Estimated by a model fitted to DFT

- film of Cu3Al (021) on Al (110): ML-predicted r2SCAN+rVV10 W_sep 2.42 J m⁻²
- film of Pm (0001) on BP (111)A: ML-predicted r2SCAN+rVV10 (remark: this method failed a lab check: work of separation) W_sep 3.36 J m⁻²
- film of PtO2 (110) on tetragonal PbTiO3 (100): ML-predicted r2SCAN+rVV10 W_sep 1.78 J m⁻²
- Fe(110) on MoSi2(001) (molybdenum disilicide structure): ML-predicted r2SCAN+rVV10 (remark: this method has passed no lab check, and failed one on pairs that react) W_sep 4.27 J m⁻²
- film of PtSb (10-11) on Ba2ZrO4 (001): ML-predicted r2SCAN+rVV10 (remark: this method failed a lab check: work of separation) W_sep 0.92 J m⁻²
- film of Ba2NF (01-12) on InGaO3 (0001): ML-predicted r2SCAN+rVV10 W_sep 1.09 J m⁻²
- film of cubic C (100) on Cs2PtCl6 (100): ML-predicted r2SCAN+rVV10 W_sep 0.21 J m⁻²
- film of Cr3C2 (001) on MgB2 (10-11): ML-predicted r2SCAN+rVV10 W_sep 3.77 J m⁻²
- film of NbIr3 (100) on HgI2 (001): ML-predicted r2SCAN+rVV10 (remark: this method failed a lab check: work of separation) W_sep 1.91 J m⁻²
- P63/mmc Pm(0001) on P6/mmm ZrB2(0001): ML-predicted r2SCAN+rVV10 W_sep 3.89 J m⁻²
- film of V3Sb (110) on PbBr2 (100): ML-predicted r2SCAN+rVV10 (remark: this method failed a lab check: work of separation) W_sep 1.8 J m⁻²
- film of HfMo2 (111) on Sc2Si2O7 (110): ML-predicted r2SCAN+rVV10 (remark: this method failed a lab check: work of separation) W_sep 1.78 J m⁻²
- Re (0001)/rutile-type IrO2 (101): ML-predicted r2SCAN+rVV10 (remark: this method has passed no lab check, and failed one on pairs that react) W_sep 3.98 J m⁻²
- film of LiCoO2 (10-14) on InVO4 (011): ML-predicted r2SCAN+rVV10 W_sep 1.14 J m⁻²
- film of Ti2O3 (01-12) on body-centered cubic W (110): ML-predicted r2SCAN+rVV10 W_sep 2.91 J m⁻²
- Pb (111)/Ti-terminated 211 MAX-type Ti2SC (0001): ML-predicted r2SCAN+rVV10 (remark: this method has passed no lab check, and failed one on pairs that react) W_sep 2.6 J m⁻²